Machine-learning estimates for materials that may not exist

Crystal & Symmetry & Case & Method & Remark & Result \\
\hline
Cd3Mn2Te5 & No. 119 & - & ML-DFT (r2SCAN) & - & bulk elastic modulus 40.1 GPa \\
F7O4Y5 & No. 41 & - & ML-DFT (r2SCAN) & - & estimated bandgap 5.69 eV \\
BaC2N2O2 & No. 167 & - & ML-hybrid DFT (HSE06) & - & estimated bandgap 5.77 eV \\
F5NSrW & No. 31 & - & ML-hybrid DFT (HSE06) & - & electronic dielectric constant 2.54 \\
F8In2Ra7Se6 & No. 12 & neutral In vacancy (V_In), In-rich conditions & ML-DFT (r2SCAN) & - & formation enthalpy 3.29 eV \\
Sb (0001) on NaTaO3 (010) & - & - & ML-r²SCAN+rVV10 with HSE06 band edges & - & ΦBn 1.43 eV \\
cubic RuAl (110) on top of pyroxene-type BiGaO3 (001) & - & - & ML-r²SCAN+rVV10 with HSE06 band edges & this method failed a lab check & ΦBn 0.83 eV \\
amorphous P75La14Zn11 oxide & - & - & ML-r²SCAN+rVV10 & a learned potential made the glass & Young's modulus 53 GPa \\
CaSnP2 & Pbca & - & ML-hybrid DFT (HSE06) & - & estimated bandgap 1.61 eV \\
(11-24) Ni2P2YZr surface & No. 194 & - & ML-DFT (r2SCAN) & - & surface energy σ 1.68 J/m^2 \\
amorphous Si67Mg33 oxynitride with 8% N & - & - & ML-DFT (r2SCAN) & a learned potential made the glass & energy of formation per atom -2.74 eV atom⁻¹ \\
C2Na2 & No. 142 & - & ML-DFT (r2SCAN) & - & G 16.8 GPa \\
(112) As2Cd2Zn surface & No. 142 & - & ML-r²SCAN+rVV10 & - & ionization potential 4.65 eV \\
C2H10GaP & No. 15 & - & ML-r²SCAN+rVV10 & - & electron band mass 0.98 m_e \\
As2Ga3LiTe2 & No. 216 & - & ML-r²SCAN+rVV10 & - & G 27.1 GPa \\
film of orthorhombic BaZnF4 (010) on cubic BaO (100) & - & - & ML-r²SCAN+rVV10 & this method failed a lab check & work of separation 0.52 J/m^2 \\
AgAuF4 & No. 140 & F-site O (O_F), in the growth environment that most promotes this defect & ML-r²SCAN with HSE06 band edges & further charges may be stable & midgap formation energy 1.35 eV \\
Ca3Mg7NbPd5Ru & No. 12 & - & ML-DFT (r2SCAN) & - & estimated bandgap 0.00 eV \\
(001) Ca9HfS13 surface & No. 10 & - & ML-DFT (r2SCAN) & - & surface energy σ 0.49 J/m^2 \\
CuSiPS & R3m & H on S's site, in the growth that favours it most & ML-r²SCAN with HSE06 band edges & further charges may be stable & midgap formation energy 1.53 eV \\
Ni3Se8Ta2 & No. 55 & Ta vacancy (V_Ta), in the growth environment that most promotes this defect & ML-r²SCAN with HSE06 band edges & further charges may be stable & midgap formation energy 2.78 eV \\
α2-Ti3Al (10-10) on top of sillenite Bi12GeO20 (110) & - & - & ML-r²SCAN+rVV10 with HSE06 band edges & this method failed a lab check & ΦBn 1.04 eV \\
Na2CaCl4 & Pbam & - & ML-DFT (r2SCAN) & - & formation energy per atom -2.38 eV atom⁻¹ \\
K2Li2TiS4 & Fddd & (010) surface, from the bulk band edges & ML-r²SCAN+rVV10 & - & ionization potential 5.54 eV \\